Properties predicted by machine learning for known or invented materials (not simulated directly).

Formula, Theory, Remark, Work of separation (WoS) [J/m2]
hexagonal Nb₃S₄(10-10) deposited on tetragonal LaCuOSe(102), ML-r2SCAN+rVV10, this method failed a lab check, 1.26
cubic CdS(110) deposited on zinc-blende AgI(110), ML-r2SCAN+rVV10, this method failed a lab check, 0.47
tetragonal BaAu₂O₄(100) deposited on cubic Si(110), ML-r2SCAN+rVV10, this method failed a lab check, 4.27
"I4/mcm Zr2Si(001) on F-43m AlSb(100), fit 4", ML-r2SCAN+rVV10, this method failed a lab check, 2.76
tetragonal CuAu(110) deposited on rhombohedral NiCl₂(0001), ML-r2SCAN+rVV10, this method failed a lab check, 0.45
cubic Co₂MnSi(110) deposited on cubic TiW(110) [bcc (110)], ML-r2SCAN+rVV10, this method failed a lab check, 5.17
"layered hexagonal MgMoN₂(10-10) deposited on tetragonal SnO₂(100), fit 2", ML-r2SCAN+rVV10, this method failed a lab check, 1.82
Fdd2 Ba3P4(110) on P42/mnm GeO2(100), ML-r2SCAN+rVV10, this method failed a lab check, 0.88
tetragonal InGaSb₂(112) [zincblende (110)] deposited on tetragonal In₂S₃(001), ML-r2SCAN+rVV10, this method failed a lab check, 0.50
hexagonal Mg(0001) deposited on tetragonal BaSe₃(100), ML-r2SCAN+rVV10, this method failed a lab check, 1.84
tetragonal TaO₂(110) deposited on trigonal CaMg₂N₂(0001), ML-r2SCAN+rVV10, this method failed a lab check, 1.42
P63/mmc AuSn(10-10) on Cmcm Hf3AlN(001), ML-r2SCAN+rVV10, this method failed a lab check, 2.51